Rough figures, taken from calculations and perturbed at random

HfZrO4 (Pc), nearest-neighbour pair of the Sr-on-Hf substitution and F occupying one O site, an ordered alloy
functional: approximate HSE06
E_B (neutral): 4.29 eV

polar orthorhombic HfO2, Si on Hf's site next to Ta on Hf's site
functional: approximate HSE06
remark: the host may rearrange around Si_Hf–Ta_Hf(+3)
transition level above valence band (+3/+2): 0.8 eV

β-Ga2O3 (C2/m), Ge occupying one Ga site and Ge at a site normally held by Ga on neighbouring sites
functional: approximate HSE06
binding energy of the neutral pair: -0.03 eV

α-Al2O3, nearest-neighbor pair of nitrogen on the oxygen site and hafnium replacing an aluminum atom
functional: approximate HSE06
binding energy (attraction positive) for Hf_Al(-1) + N_O(-1) → Hf_Al–N_O(-2): -0.17 eV

SiC (P63mc), vacancy-mediated Te diffusion, 4H, on Si's site, paired with a vacancy of Si, charge -2
functional: approximate r2SCAN
hopping barrier for long-range diffusion (within the (0 0 1) plane): 4.46 eV

BN (F-43m), vacancy-mediated Sn_B (V_B partner) in the -2 charge state, zinc-blende
functional: approximate r2SCAN
migration enthalpy (in all three dimensions): 4.67 eV